formula  space group  method  compression modulus [GPa]
TiTa2N2  C2/c  ML-r2SCAN meta-GGA  271